Machine-learning estimates, not calculations

{"compound": "diamond cubic Si", "space_group": "Fd-3m", "system": "Sb on Si's site next to interstitial vanadium (V, which isn't a vacancy)", "method": "ML-predicted HSE06", "association energy ((Sb(Si)–vanadiumᵢ)⁺¹ from Sb(Si)⁺¹ + vanadiumᵢ⁰, isolated defects minus complex) [eV]": 0.15}
{"compound": "4H-SiC", "space_group": "P63mc", "system": "chlorine atom occupying a carbon site beside substitutional calcium on the carbon sublattice", "method": "estimated HSE06", "pair binding energy (Ca_C(-1) + Cl_C(+3) → Ca_C–Cl_C(+2)) [eV]": 1.88}
{"compound": "HfZrO4", "space_group": "Pc", "system": "lutetium replacing a zirconium atom beside a La_Hf substitution, an ordered alloy", "method": "surrogate HSE06", "binding energy (Fermi level at the conduction band's bottom) [eV]": -0.12}
{"compound": "diamond-cubic Ge", "space_group": "Fd-3m", "system": "one K atom in an interstitial position directly beside the Te-on-Ge substitution", "method": "ML-estimated HSE06", "stabilization energy of the pair in Te_Ge(+2) + K_i(+1) + 2 e⁻ → Te_Ge–K_i(+1) [eV]": 0.07}
{"compound": "zinc-blende GaP", "space_group": "F-43m", "system": "Te_P substitutional defect paired with I at a site normally held by P at nearest-neighbour distance", "method": "estimated HSE06", "neutral-state association energy [eV]": -0.04}
{"compound": "fluorite CaF2", "system": "Sn on Ca's site next to interstitial H", "method": "ML-estimated HSE06", "binding energy (positive if they attract) (Sn_Ca(-2) + H_i(-1) → Sn_Ca–H_i(-3)) [eV]": -0.11}
{"compound": "bulk 2H-WS2", "system": "Na_W-W_S pair", "method": "surrogate HSE06", "E_B (neutral) [eV]": 1.16}
{"compound": "2H-WSe2", "system": "Mg on W's site next to interstitial Li", "method": "estimated HSE06", "binding energy, neutral complex from neutral partners [eV]": 1.74}
{"compound": "polar orthorhombic HfO2", "system": "Sr-on-Hf substitution and a single Ni interstitial side by side", "method": "estimated HSE06", "complex binding energy, Sr_Hf(-2) + Ni_i(-1) → Sr_Hf–Ni_i(-3) [eV]": 0.16}
{"compound": "wurtzite GaN", "system": "one Be atom in place of a host Ga atom immediately neighbouring the H interstitial", "method": "ML-predicted HSE06", "complex binding energy for total charge 0 [eV]": 1.64}
{"compound": "low quartz (SiO2)", "system": "Hf occupying one Si site with an interstitial C atom as its nearest neighbour", "method": "surrogate HSE06", "binding energy (positive if they attract) (Hf_Si(0) + C_i(-2) → Hf_Si–C_i(-2)) [eV]": 1.37}
{"compound": "zinc-blende InP", "system": "B at a site normally held by In and an extra Ni atom between lattice sites on neighbouring sites", "method": "surrogate HSE06", "complex binding energy with E_F at the conduction band's bottom [eV]": 0.27}
{"compound": "wurtzite ZnO", "system": "one Li atom in an interstitial position next to the Zn monovacancy", "method": "ML-estimated HSE06", "defect-pair binding energy for v_Zn(0) + Li_i(+1) → v_Zn–Li_i(+1) [eV]": 1.16}
{"compound": "zinc-blende GaSb", "space_group": "F-43m", "system": "tin atom occupying a gallium site paired with a copper interstitial", "method": "ML-HSE06", "binding energy with the Fermi level at the valence band's top [eV]": -0.24}
{"compound": "cubic Sc2O3", "system": "Cl on O's site next to N on O's site", "method": "ML-estimated HSE06", "binding energy (positive if they attract) (Cl_O(+1) + N_O(+2) → Cl_O–N_O(+3)) [eV]": 0.03}
{"compound": "Cu2O", "space_group": "Pn-3m", "system": "Re at a Cu site beside Mn replacing a Cu atom", "method": "ML-HSE06", "binding energy (positive if they attract) (between neutral defects) [eV]": -0.04}
{"compound": "cubic BN", "system": "vanadium interstitial complexed with a sodium atom occupying a boron lattice site", "method": "estimated HSE06", "E_bind (positive = bound) for Na_B⁻ + vanadiumᵢ²⁺ -> (Na_B–vanadiumᵢ)⁺ [eV]": 3.78}
{"compound": "tetragonal rutile SnO2", "system": "interstitial Be next to a Co_i interstitial", "method": "ML-HSE06", "energy gain upon Be_i(+2) + Co_i(+2) → Be_i–Co_i(+4) [eV]": -1.28}
{"compound": "HfSiO4", "space_group": "I41/amd", "system": "Ge_Hf substitutional defect and C on the O sublattice side by side", "method": "ML-estimated HSE06", "energy gain upon C_O(-1) + Ge_Hf(0) → C_O–Ge_Hf(-1) [eV]": 1.44}
{"compound": "monoclinic ZrO2", "system": "complex of Ba at a Zr site and Nb at a Zr site", "method": "ML-predicted HSE06", "binding energy at E_F = the host's own trapped hole's level [eV]": 0}
{"compound": "diamond", "system": "Bi_C-Cl_C pair", "method": "estimated HSE06", "binding energy (positive if they attract) (Fermi level at the conduction band's bottom) [eV]": 3.56}
{"compound": "sinoite (Si2N2O)", "system": "Ca-on-Si substitution adjacent to substitutional Cl on the N site", "method": "estimated HSE06", "reaction energy gain for Ca_Si(0) + Cl_N(+2) → Ca_Si–Cl_N(+2) [eV]": 1.91}
{"compound": "alpha-quartz GeO2", "system": "nearest-neighbour configuration of one H atom in an interstitial position and an interstitial N atom", "method": "ML-HSE06", "charge-conserving binding energy for H_i(+1) + N_i(-2) → H_i–N_i(-1) [eV]": 3.5}
{"compound": "crystalline InGaZnO4, with Ga and Zn ordered in rows", "system": "first-neighbour pair formed by a single Mg atom replacing Zn and Ge on the Zn sublattice", "method": "estimated HSE06", "reaction energy gain for Ge_Zn(+2) + Mg_Zn(0) → Ge_Zn–Mg_Zn(+2) [eV]": 0.01}